Estimated by a model fitted to DFT

Nb replacing a Hf atom next to P on the O site in monoclinic HfO2 [P21/c] was studied in ML-predicted HSE06, where its association energy for Nb_Hf(+1) + P_O(+1) → Nb_Hf–P_O(+2) equals 0.32 eV.
The nearest-neighbour pair of F at a site normally held by Si and Pd on the Si sublattice in 4H-SiC was studied in ML-estimated HSE06, where its complex binding energy, F_Si(0) + Pd_Si(-1) → F_Si–Pd_Si(-1) equals 1.52 eV.